Estimates, from a fitted model

# ML-estimated band gap [eV]
Ag2PI3O11 3.23
InP0.91Sb0.09 1.14
CeOSbTe2 (space group P4/nmm) 0.34
NaCaScO3 5.96
K2HgSe2 2.38
Ca2P0.8AgSb0.2S4 2.64
CsAgSe2 1.49
Cd0.82In0.18Se 1.73
LiCdAs 0.60
Bi0.25Tb0.75SeCl 1.72
Sr6SmZr6Sc5O27 5.24
Si3PtS8 (space group R-3m) 1.77
Cs0.6K0.4Br 6.84
MgTb2Se4 2.41
Ba2As1.5Bi0.5S5 1.74
ordered Cu2Hg0.5Cd0.5SnS4 1.04
SiNF 6.93
CuBi(BaTe3)2 0.38
EuBiSb2O8 3.07
Sr3SnTeS8 2.10
Zn2TaNdO6 3.96
RbSc(SiO3)2 6.43
ReH7B2O5 4.61
OS 3.51